Within ML-r2SCAN+rVV10, the Cu(111)/Pt₂Si(112) interface (remark: this method failed a lab check) is found to have a work of separation of 3.17 J/m².
the Pt(001)/InTaO₄(−111) interface was studied in ML-r2SCAN+rVV10 (remark: this method failed a lab check), where its work of separation equals 1.33 J/m².
Within ML-r2SCAN+rVV10, the Ga(010)/NaTaO₃(001) interface (remark: this method failed a lab check) is found to have a work of separation of 0.85 J/m².
Within ML-r2SCAN+rVV10, the Fe(110)/CoSi(001) interface (remark: this method failed a lab check) is found to have a work of separation of 4.13 J/m².